Formula  Functional  n-type barrier height [eV]
Ag(001) on ZnGa2O4(001) (spinel structure)  ML-r2SCAN+rVV10 with HSE06 band edges  1.02